Learned estimates of DFT results for real and hypothetical materials

According to ML-r2SCAN+rVV10, Br₄Cs₁₀O₃ (#139) has an electron density of states mass of 0.40 m_e.
According to ML-r2SCAN+rVV10, H₁₅HfOS₁₇ (#2) has an electron density of states mass of 7.2 m_e.
According to ML-r2SCAN+rVV10, Ge15H10BrNO2S (P-1) has an electron density of states mass of 1.66 m_e.
According to ML-r2SCAN, Br₄ILi₅ (#156) has an electron density of states mass of 0.40 m_e.
According to ML-r2SCAN+rVV10, Br₆InTl (#166) has an electron density of states mass of 0.44 m_e.
According to ML-r2SCAN+U, Li3MgNi3OsO8 (P2) has an electron density of states mass of 7.2 m_e.
At the ML-r2SCAN+U level, AlCe₂O₁₂P₃ (#15) shows an electron density of states mass of 28 m_e.
At the ML-r2SCAN+rVV10 level, C₇H₄O₃Ca (#14) shows an electron density of states mass of 6.3 m_e.
At the ML-r2SCAN+rVV10 level, Ti6F12N2O5Se (P-1) shows an electron density of states mass of 13.5 m_e.
According to ML-r2SCAN+rVV10, Br₃H₅MnSSe (#1) has an electron density of states mass of 4.1 m_e.
At the ML-r2SCAN+rVV10 level, C₈H₂₀BiTaI₅N (#2) shows an electron density of states mass of 8.0 m_e.
According to ML-r2SCAN, K3AmIr2F18 (I4/mmm) has an electron density of states mass of 19.3 m_e.